# Predictions of a model fitted to DFT for possibly hypothetical materials (not simulated directly)

[ML-r2SCAN+rVV10 with HSE06 band edges] Bi2O3(010) (P21/c)/BaWO4(112) (I41/a), lattice match 2: valence offset (film less substrate) = 2.0 eV
[ML-BEEF-vdW, on RPBE's structures] CdNiSi2O6 (space group C2/c), (110) surface plane: adsorption energy of O by BEEF-vdW = 2.9 eV
[ML-HSE06 hybrid DFT] calcium orthostannate (space group Pbam), (111) surface plane, from the bulk band edges: ionization energy = 6.2 eV
[ML-r2SCAN+rVV10] Hf2TiS6 (space group P-3m1): bulk modulus = 39 GPa
[ML-r2SCAN meta-GGA] amorphous Zn0.09Ge0.18As0.18Se0.55 (remark: a learned potential made the glass): static dielectric constant = 11
[ML-r2SCAN with HSE06 band edges] Li4Ca2MgSi2N6 (space group C2/m), Sm substituting for Ca, in the growth that favours it most (remark: further charges may be stable): formation energy with Fermi level in mid gap = 0.5 eV
[ML-DFT (PBEsol)] YSc2Au4In (space group R-3m), (0001) surface plane: work function = 4.3 eV
[ML-r2SCAN+rVV10 with HSE06 band edges] CdAsS3 (space group Fddd), Cd vacancy defect, in the growth that favours it most (remark: further charges may be stable): formation energy with Fermi level in mid gap = 0.9 eV
[ML-r2SCAN+rVV10] CaMn(GaSe3)2 (space group R-3): formation energy = -0.9 eV per atom
[ML-r2SCAN+D3] amorphous As45Sb19Se36 (remark: a learned potential made the glass): formation energy = 0.0 eV/atom
[ML-r2SCAN+rVV10] amorphous Si62B25Y13 oxynitride with 50% N (remark: a learned potential made the glass): Young's modulus = 126 GPa
[ML-r2SCAN+rVV10] amorphous C89N11 oxynitride with 91% N (remark: a learned potential made the glass): density = 3.0 g/cm³